# Approximate values from a learned model for known or invented materials

Calculations on Ca2LuSc3O8 (space group Pmc21) with ML-r2SCAN+U yield a bulk modulus B0 of 153 GPa.
With ML-r2SCAN+rVV10, we obtain for C₃H₉Cl₄SSb (space group C2/c) a bulk modulus B0 of 12.7 GPa.
With ML-r2SCAN with HSE06 band edges, we obtain for a tantalum atom occupying a zirconium lattice site in Pb₃ZrTi₂O₉ (space group Cm) (at the allowed chemical potentials that minimize its formation energy) (remark: further charges may be stable) a formation energy (EF = Eg/2) of -0.39 eV.
With ML-r²SCAN, we obtain for a (202̄1) slab of Li₂CuP (space group P6₃/mmc) a surface energy per unit area of 0.70 J/m².
With ML-r2SCAN+rVV10, we obtain for amorphous As48Zn34Ge10B8 oxide (remark: a learned potential made the glass) an E of 60 GPa.
With ML-r²SCAN, we obtain for the (112) surface of HfZrPt6 (space group P4/mmm) an E_ads of OH (r2SCAN) of -1.13 eV.
With ML-r²SCAN, we obtain for CoPd₅In₂Ce₂Se₄ (space group P2/m) a predicted band gap of 0.00 eV.
Calculations on Ta2Ga3Ge (space group Amm2) with ML-r²SCAN yield a predicted band gap of 0.00 eV.
With ML-r2SCAN+rVV10, we obtain for CeNCl (space group P4/nmm) a bulk modulus B0 of 83 GPa.
With ML-r²SCAN, we obtain for Ca₂Ga₃Si₃O₁₂F (space group P2₁/m) an εs of 8.1.
With ML-r2SCAN+rVV10, we obtain for Pnma SrSnO3(101) on Fm-3m NiSi2(110) (remark: this method failed a lab check) a work of separation per unit area of 1.61 J/m².
Calculations on Li₃Ca₂C₆ (space group P6/mmm) with ML-r²SCAN yield a resistivity ρ at 300 K of 23.1 micro-ohm cm.